Estimates, from a fitted model

# ML-estimated dielectric constant; ML-estimated Debye temperature θ_D [K]; ML-estimated energy of formation [eV/at.]
Ba2DyNbCe0.0162Ho0.0018O6.04 = 40.9, 431, -3.4
Ba5Si2SO12 (Pnma, orthorhombic) = 10.8, 329, -3.1
PbTi0.76Hf0.24O3 = 157, 298, -2.6
Bi2Fe2Se5O16 = 16.4, 282, -1.1
GeO0.4Se1.6 = 8.9, 201, -0.58
KO3Ru = 21.7, 329, -1.4
Sr4SmB3O10 = 10.9, 406, -3.2
Zn2WSeCl6O4 = 6.7, 188, -1.3
SrHf0.9Ti0.1O3 (Pm-3m, cubic) = 41.8, 490, -3.7
YbDyTeO6 = 13.6, 399, -2.8
TaBrO2 = 28.4, 254, -2.5
Ca2CdSi2O7 = 10.6, 476, -3.0
NaTaZnO4 = 14.0, 375, -2.6
KNaSmNbO5 = 16.1, 387, -2.9
Li3TiGaSi3O11 = 8.6, 590, -2.9
ZnSiAs1.9S0.1 = 12.2, 344, -0.28
BeAgAu5S9 = 12.2, 182, -0.14
Li3S2ClO7 = 5.8, 392, -2.0
Ba0.205Eu0.793C2.29O1.71 = 7.7, 303, -1.4
CaPt2(BO4)2 = 8.2, 414, -1.9
Cr0.94Cu0.06F3 = 5.8, 429, -2.9
SrCaCr4O8 = 12.2, 547, -2.7
Pb3V2Se8 (R-3m, rhombohedral) = 39.0, 148, -0.56
Gd0.06Bi0.94FeO3 (R3c, rhombohedral) = 48.2, 315, -1.6